Surrogate-model predictions

Be in Cu at 700 K by ML-r2SCAN meta-GGA => Gibbs energy of GB segregation -0.40 eV
platinum containing dissolved titanium at 850 kelvin by ML-r2SCAN meta-GGA => Gibbs energy of GB segregation 0.04 eV